# A fitted model's guesses for known or invented materials (not simulated directly)

crystal & space group & case & method & remark & ΔE_f(q = 0) with the Fermi energy at the VBM [eV] \\
\hline
GeS2 & P42/nmc & P on S's site, in the growth that favours it most & ML-r2SCAN+rVV10 with HSE06 band edges & further charges may be stable & 1.14 \\
MgZnO2 & Pmc21 & N_O, defect formation energy minimized over growth conditions & ML-r2SCAN with HSE06 band edges & further charges may be stable & 2.74 \\
LaPaO4 & C2/c & V_O, defect formation energy minimized over growth conditions & ML-r2SCAN with HSE06 band edges & further charges may be stable & 1.14 \\
CeFe4P12 & Im-3 & O_P, defect formation energy minimized over growth conditions & ML-r2SCAN with HSE06 band edges & further charges may be stable & 3.16 \\
Ca2Ta2O7 (calcium pyrotantalate) & C2/m & Cl_O, defect formation energy minimized over growth conditions & ML-r2SCAN with HSE06 band edges & further charges may be stable & 2.03 \\
K3NaP2O7 & C2/m & Na_i, defect formation energy minimized over growth conditions & ML-r2SCAN with HSE06 band edges & further charges may be stable & 3.33 \\
AgInS2 (AIS) & I-42d & Mg_In, defect formation energy minimized over growth conditions & ML-r2SCAN with HSE06 band edges & further charges may be stable & 1.15 \\
Rb3GePSe7 & P-1 & N on Se's site, in the growth that favours it most & ML-r2SCAN+rVV10 with HSE06 band edges & further charges may be stable & 2.61 \\
SiO2 (silicon dioxide) & P3221 & As_Si, defect formation energy minimized over growth conditions & ML-r2SCAN with HSE06 band edges & further charges may be stable & 2.08 \\
AgTaS3 & Cmcm & N_S, defect formation energy minimized over growth conditions & ML-r2SCAN with HSE06 band edges & further charges may be stable & 2.53 \\
Pb3UO6 & Pnma & V_O, defect formation energy minimized over growth conditions & ML-r2SCAN with HSE06 band edges & further charges may be stable & 1.61 \\
CuNaSeS & I212121 & V_S, defect formation energy minimized over growth conditions & ML-r2SCAN with HSE06 band edges & further charges may be stable & 0.88 \\
BeCdSi2P4 & I-4 & Mn_Be, defect formation energy minimized over growth conditions & ML-r2SCAN with HSE06 band edges & further charges may be stable & 0.05 \\
Ag2VO2(AsO4) & P-1 & I on O's site, in the growth that favours it most & ML-r2SCAN with HSE06 band edges & further charges may be stable & 2.45 \\
TaON (tantalum oxynitride) & P21/c & Ti_Ta, defect formation energy minimized over growth conditions & ML-r2SCAN with HSE06 band edges & further charges may be stable & 2.45 \\
WMoSe2S2 & P-6m2 & F_Se, defect formation energy minimized over growth conditions & ML-r2SCAN+rVV10 with HSE06 band edges & further charges may be stable & 1.40 \\